| Crystal | Symmetry | Theory | Shear modulus [GPa] |
|---|---|---|---|
| Ag2Cr2O7 | P-1 | ML-r2SCAN | 13.2 |
| NiPt3H2 | P-3m1 | ML-r2SCAN | 67 |
| ZnBi4 | P21/c | ML-r2SCAN | 9.7 |
| EuAl35ON35 | P3m1 | ML-r2SCAN | 125 |
| Y8V6Zn2FeO4 | P2_1/c | ML-r2SCAN+U | 56 |
| Mg4Te3Se | I-42m | ML-r2SCAN+rVV10 | 13.9 |
| PbB2Se4 | Cmcm | ML-r2SCAN | 15.9 |
| Ba5Pt2Ga2O5 | P4/mmm | ML-r2SCAN | 39.0 |